crystal & space group & functional & static dielectric constant \\
\hline
CeOBr2 & #11 & ML-r2SCANh & 16.5 \\